Estimates only: a machine-learned model predicted what each named method would give, and no value below is a calculation or measurement. Some random noise has been added.

ML-estimated HSE06 puts the pairwise binding energy for a pair of adjacent defects in ZrSiO4 comprising substitutional Sr on the Si site and N at a site normally held by O (remark: all defects neutral) at 1.7 eV.
ML-estimated HSE06 predicts the pair dissociation energy (energy needed to split the neutral pair into isolated neutral defects) for the Zn interstitial and Sc on the W sublattice on neighbouring sites in bulk 2H-WS2 to be 2.4 eV.
In the case of C on the O sublattice adjacent to one Mo atom in place of a host Ti atom in TiO2 (I41/amd), the binding energy (drop in energy from two distant neutral defects to one neutral pair) from ML-estimated HSE06 is 2.37 eV.
Applied to one Br atom in place of a host As atom paired with a single Cl atom replacing As at nearest-neighbour distance in zinc-blende AlAs, ML-estimated HSE06 gives the pair binding energy (energy of the isolated neutral defects minus that of the neutral pair) as 0.0 eV.
